{"compound": "monoclinic BaP3", "space_group": "C2/m", "method": "ML-r2SCAN", "electronic permittivity by r2SCAN": 8.9}
{"compound": "cubic Sr4Bi6O19", "space_group": "I23", "method": "ML-r2SCAN", "electronic permittivity": 4.51}
{"compound": "cubic Li2S (lithium sulfide)", "space_group": "Fm-3m", "method": "ML-r2SCAN", "electronic permittivity": 3.60}
{"compound": "orthorhombic KTa(CO3)(OH)2", "space_group": "Cmcm", "method": "ML-r2SCAN", "electronic permittivity": 2.92}